These calculated values have been blurred a little, so none is exact

[approximate HSE06] 2H-WSe2 (P63/mmc), oxygen dopant on a selenium site neighboring a tungsten vacancy defect: binding energy (positive if they attract) (between neutral defects) = 1.55 eV
[approximate HSE06] monoclinic ZrO2 (P21/c), scandium dopant on a zirconium site neighboring a tantalum dopant on a zirconium site: binding energy (positive if they attract) (Sc_Zr(-1) + Ta_Zr(+1) → Sc_Zr–Ta_Zr(0)) = 0.42 eV
[approximate HSE06] 2H-AlN, germanium dopant on an aluminum site neighboring an aluminum vacancy defect (remark: v_Al can rearrange into a lower defect): binding energy (positive if they attract) (Ge_Al(+1) + v_Al(+1) → Ge_Al–v_Al(+2)) = -0.42 eV
[approximate HSE06] alpha-Al2O3 (R-3c), N on O's site next to Si on Al's site: transition level above valence band (0/-2) = 7.58 eV
[approximate HSE06] InGaZnO4 (P2/m), hafnium dopant on an indium site neighboring a tungsten dopant on an indium site, an ordered alloy: binding energy (positive if they attract) (Hf_In(+1) + W_In(+2) → Hf_In–W_In(+3)) = -0.51 eV
[approximate HSE06] cubic Sc2O3 (Ia-3), fluorine dopant on an oxygen site neighboring an oxygen vacancy defect: transition level above valence band (+2/+1) = 4.38 eV
[approximate HSE06] monoclinic HfO2, scandium dopant on a hafnium site neighboring a tantalum dopant on a hafnium site: transition level above valence band (0/-1) = 4.71 eV
[approximate HSE06] 3C-SiC (F-43m), nitrogen dopant on a carbon site neighboring a phosphorus dopant on a silicon site: binding energy (positive if they attract) (between neutral defects) = -0.23 eV